Task: estimate the ML-r²SCAN+rVV10 result for amorphous In₂₁.₈Zr₈.₈Al₇.₆O₆₁.₈ (remark: a learned potential made the glass).
Answer: energy of formation ΔEf -2.5 eV/atom

Q: What does ML-r²SCAN+rVV10 give for rhombohedral NaPrS₂ (space group R-3m, rhombohedral)?
A: The hole effective mass mp* is 1.3 m₀.

Task: estimate the ML-r2SCAN result for a (001) slab of monoclinic Na₃Ca₃In₃TeS₈ (space group Cm, monoclinic).
Answer: surface formation energy 0.4 J m-2

Task: estimate the ML-r2SCAN result for rhombohedral KNaSn₂F₆ (space group R3, rhombohedral).
Answer: hole effective mass mp* 3 m₀

Q: What does ML-r2SCAN give for tetragonal La₂FeGa₄Ge₂ (space group I4/mmm, tetragonal)?
A: The predicted energy gap is 0.0 eV.

Q: What does ML-r2SCAN give for a (112) slab of tetragonal VMg₃ (space group I4/mmm, tetragonal)?
A: The work function is 3.9 eV.

Q: What does ML-r2SCAN give for orthorhombic BaNdV₅Zn₃ (space group Cmmm, orthorhombic)?
A: The modulus of rigidity is 26 GPa.

Q: What does ML-r2SCAN give for tetragonal La₂RuRh₃Ge₄ (space group P-4m2, tetragonal)?
A: The predicted energy gap is 0.0 eV.

Task: estimate the ML-r2SCAN result for a neutral Pd-site vacancy in cubic Zr₆Pd₇Mg₁₆ (space group Fm-3m, cubic) (Pd-rich chemical potentials).
Answer: formation energy 2.4 eV

Q: What does ML-r²SCAN+rVV10 give for orthorhombic NaTaN₂ (space group Pmmn, orthorhombic)?
A: The hole effective mass mp* is 0.6 m₀.

Q: What does ML-r2SCAN give for hexagonal Zr₃Sc₈GaSnPd₂₂ (space group P-6m2, hexagonal)?
A: The formation enthalpy is -0.9 eV/atom.

Q: What does ML-RPBE give for a (101) slab of triclinic C₆H₁₆CaN₁₄O₁₀ (space group P-1, triclinic)?
A: The OH adsorption energy (RPBE) is 1.3 eV.

Task: estimate the ML-r²SCAN+rVV10 result for TiAl(101) on Ni2Si(101) (Co2Si structure) (remark: this method failed a lab check).
Answer: work of interfacial separation per unit area 4.0 J m-2

Q: What does ML-r2SCAN give for tetragonal GdMg₂Al₆RhW₃ (space group P4/mmm, tetragonal)?
A: The B0 is 128 GPa.

Q: What does ML-r²SCAN+rVV10 give for rhombohedral Pb₂MgBr₆ (space group R-3, rhombohedral)?
A: The predicted energy gap is 3.5 eV.

Q: What does ML-r²SCAN, from the Fermi surface give for cubic Y₄Rh₇Ga₆ (space group Im-3m, cubic)?
A: The average plasma frequency is 3.0 eV.